ML-r2SCAN meta-GGA predicts that WSi3 on amorphous HfO2 (remark: a learned potential made the glass) has an unrelaxed work of adhesion of 1.74 J/m^2.

ML-r2SCAN meta-GGA predicts that Pb3Y on top of Al2O3 (remark: a learned potential made the glass) has an unrelaxed work of adhesion of 0.89 J/m^2.

ML-r2SCAN meta-GGA gives Y3Co on top of Al2O3 (remark: a learned potential made the glass) an unrelaxed work of adhesion of 3.55 J/m^2.

ML-r2SCAN meta-GGA predicts that crystalline PdRu on top of Al2O3, with 7 interfacial O atoms per nm² (remark: a learned potential made the glass) has an unrelaxed work of adhesion of 1.53 J/m^2.

ML-r2SCAN meta-GGA predicts that crystalline Zr3ScC4 on top of ZrO2 (remark: a learned potential made the glass) has an unrelaxed work of adhesion of 4.04 J/m^2.

ML-r2SCAN meta-GGA gives TaIr on top of HfSiO4 (remark: a learned potential made the glass) an unrelaxed work of adhesion of 2.04 J/m^2.

ML-r2SCAN meta-GGA gives TiAl on top of SiO2 (remark: a learned potential made the glass) an unrelaxed work of adhesion of 1.34 J/m^2.

ML-r2SCAN meta-GGA predicts that largely disordered Al on top of ZrO2 (remark: a learned potential made the glass) has an unrelaxed work of adhesion of 2.26 J/m^2.

ML-r2SCAN meta-GGA gives OsRe on top of HfO2 (remark: a learned potential made the glass) an unrelaxed work of adhesion of 2.44 J/m^2.

ML-r2SCAN meta-GGA predicts that Au3Ga on top of ZrO2, with 2 interfacial O atoms per nm² (remark: a learned potential made the glass) has an unrelaxed work of adhesion of 2.24 J/m^2.

ML-r2SCAN meta-GGA gives PtBe on top of SiO2 (remark: a learned potential made the glass) an unrelaxed work of adhesion of 1.22 J/m^2.

ML-r2SCAN meta-GGA predicts that CoBa on top of Al2O3 (remark: a learned potential made the glass) has an unrelaxed work of adhesion of 1.89 J/m^2.

ML-r2SCAN meta-GGA predicts that CdBe on top of ZrO2 (remark: a learned potential made the glass) has an unrelaxed work of adhesion of 2.08 J/m^2.

ML-r2SCAN meta-GGA predicts that ZrSc on top of HfSiO4 (remark: a learned potential made the glass) has an unrelaxed work of adhesion of 3.26 J/m^2.

ML-r2SCAN meta-GGA predicts that Ru3Sb on top of Al2O3, with 7 interfacial O atoms per nm² (remark: a learned potential made the glass) has an unrelaxed work of adhesion of 1.67 J/m^2.

ML-r2SCAN meta-GGA gives BaNi on amorphous ZrO2 (remark: a learned potential made the glass) an unrelaxed work of adhesion of 2.40 J/m^2.

ML-r2SCAN meta-GGA predicts that Ti3Re on top of Al2O3 (remark: a learned potential made the glass) has an unrelaxed work of adhesion of 3.58 J/m^2.

ML-r2SCAN meta-GGA predicts that CaTi on top of SiO2 (remark: a learned potential made the glass) has an unrelaxed work of adhesion of 2.92 J/m^2.

ML-r2SCAN meta-GGA predicts that Pd3Cu on top of ZrO2 (remark: a learned potential made the glass) has an unrelaxed work of adhesion of 1.30 J/m^2.

ML-r2SCAN meta-GGA predicts that Be3Zn on top of ZrO2 (remark: a learned potential made the glass) has an unrelaxed work of adhesion of 2.97 J/m^2.

ML-r2SCAN meta-GGA predicts that crystalline TaZrN2 on top of Al2O3 (remark: a learned potential made the glass) has an unrelaxed work of adhesion of 1.06 J/m^2.

ML-r2SCAN meta-GGA predicts that crystalline YWN2 on top of ZrO2, with 7 interfacial O atoms per nm² (remark: a learned potential made the glass) has an unrelaxed work of adhesion of 4.00 J/m^2.

ML-r2SCAN meta-GGA gives crystalline SiIr on top of ZrO2, with 2 interfacial O atoms per nm² (remark: a learned potential made the glass) an unrelaxed work of adhesion of 3.20 J/m^2.

ML-r2SCAN meta-GGA predicts that Mo3Zr on top of Al2O3, with 4.5 interfacial O atoms per nm² (remark: a learned potential made the glass) has an unrelaxed work of adhesion of 2.58 J/m^2.